Within ML-r2SCAN+rVV10 with HSE06 band edges, I4/mmm Ba4As2O(101) on P-4m2 InGaAs2(001) [zincblende (100)], fit 3 is found to have a valence offset (film less substrate) of -0.07 eV.
Within ML-r2SCAN+rVV10 with HSE06 band edges, Fm-3m K2Se(110) on P31c Si3N4(10-10) is found to have a valence offset (film less substrate) of 0.81 eV.
a film of tetragonal BaTe2(100) on hexagonal CdSe(10-10) was studied in ML-r2SCAN+rVV10 with HSE06 band edges, where its valence offset (film less substrate) equals 1.25 eV.
I41/a CaMoO4(112) on I41/a CaMoO4(001) was studied in ML-r2SCAN+rVV10 with HSE06 band edges, where its valence offset (film less substrate) equals 0.12 eV.
Within ML-r2SCAN+rVV10 with HSE06 band edges, a film of orthorhombic BaCl2(001) on trigonal Ag2BaS2(0001) is found to have a valence offset (film less substrate) of -1.95 eV.
Within ML-r2SCAN+rVV10 with HSE06 band edges, a film of cubic SrCl2(110) on cubic CdSe(100) is found to have a valence offset (film less substrate) of -2.38 eV.
a film of tetragonal Zr3GeO8(101) on rhombohedral Bi2Te3(0001) was studied in ML-r2SCAN+rVV10 with HSE06 band edges, where its valence offset (film less substrate) equals -1.94 eV.
a film of hexagonal LaBr3(10-10) on antifluorite Na2Te(110), coincidence cell 3 was studied in ML-r2SCAN+rVV10 with HSE06 band edges, where its valence offset (film less substrate) equals -2.08 eV.